Q: What does an ML model of a dielectric-dependent hybrid+SOC give for the junction between β-(AlxGa1−x)2O3 (x = 0.375) and β-Al1.5In0.25Ga0.25O3 (substrate: β-In0.25Ga1.75O3(−201)) (remark: this method failed a lab check)?
A: The conduction band offset of the second layer with respect to the first layer is 0.5 eV.

Task: estimate the ML-r2SCAN+rVV10 result for ordered Rb1.5Na0.5Te (Ibam, no. 72).
Answer: CBM effective mass 0.3 m₀

Task: estimate the ML-r2SCAN result for Ag4Se4Zr (I-42m, no. 121) (remark: without LO-TO splitting).
Answer: highest optical phonon frequency at Γ 260 1/cm

Task: estimate the ML-r2SCAN with HSE06 band edges result for O-terminated diamond(110) contacted by Ni3Sn4 (remark: this method failed a lab check).
Answer: barrier height Φ_Bn 3.9 eV